# Predictions of a model fitted to DFT for possibly hypothetical materials (not calculations)

At the ML-r²SCAN+rVV10 with HSE06 band edges level, the B13C2(01-12)/AlInN2(100) [wurtzite (11-20)] interface (remark: this method failed a lab check) shows an electron Schottky barrier of 0.42 eV.
At the ML-r²SCAN+rVV10 with HSE06 band edges level, the Pm(0001)/Bi2O2S(110) interface, fit 2 (remark: this method failed a lab check; 4f levels left out) shows an electron Schottky barrier of -0.53 eV.
At the ML-r²SCAN+rVV10 with HSE06 band edges level, the TaSb2(001)/Ta2O5(100) interface (remark: this method failed a lab check) shows an electron Schottky barrier of 0.47 eV.
According to ML-r²SCAN+rVV10 with HSE06 band edges, the monoclinic MoO2(10-1)/Bi2O2Te(112) interface (remark: this method failed a lab check) has an electron Schottky barrier of -0.19 eV.
According to ML-r²SCAN+rVV10 with HSE06 band edges, the Co2MnAl(110)/KTbS2(10-14) interface (remark: this method failed a lab check; 4f levels left out) has an electron Schottky barrier of 0.73 eV.
According to ML-r²SCAN+rVV10 with HSE06 band edges, the Ag(111)/TlInTe2(110) interface, fit 2 (remark: this method failed a lab check) has an electron Schottky barrier of 0.10 eV.
At the ML-r²SCAN+rVV10 with HSE06 band edges level, the fcc Co(111)/MgIn2S4(100) interface (remark: this method failed a lab check) shows an electron Schottky barrier of 0.36 eV.
At the ML-r²SCAN+rVV10 with HSE06 band edges level, Pnma TiSi(001) on F-43m CdSe(100), fit 3 (remark: this method failed a lab check) shows an electron Schottky barrier of 0.14 eV.
At the ML-r²SCAN+rVV10 with HSE06 band edges level, the NbTe4(100)/CuGaSe2(110) interface (remark: this method failed a lab check) shows an electron Schottky barrier of 0.80 eV.
According to ML-r²SCAN+rVV10 with HSE06 band edges, the TiAl3(112)/CaGa2As2(10-14) interface (remark: this method failed a lab check) has an electron Schottky barrier of 0.74 eV.
At the ML-r²SCAN+rVV10 with HSE06 band edges level, the NbPd3(001)/Sr2Si(100) interface, fit 2 (remark: this method failed a lab check) shows an electron Schottky barrier of 0.11 eV.
According to ML-r²SCAN+rVV10 with HSE06 band edges, the PrPt2(110)/BaMgF4(010) interface (remark: this method failed a lab check; 4f levels left out) has an electron Schottky barrier of 2.22 eV.
According to ML-r²SCAN+rVV10 with HSE06 band edges, the RuO2(100)/MgF2(110) interface (remark: this method failed a lab check) has an electron Schottky barrier of 4.45 eV.
At the ML-r²SCAN+rVV10 with HSE06 band edges level, the Ti6O(10-10)/BaF2(111) interface (remark: this method failed a lab check) shows an electron Schottky barrier of 1.50 eV.
According to ML-r²SCAN+rVV10 with HSE06 band edges, the ZrW2(110)/Ga7Te10(01-12) interface (remark: this method failed a lab check) has an electron Schottky barrier of 0.83 eV.
According to ML-r²SCAN+rVV10 with HSE06 band edges, Fm-3m Cu(111) on R-3m RbSmS2(10-14) (remark: this method failed a lab check; 4f levels left out) has an electron Schottky barrier of 0.69 eV.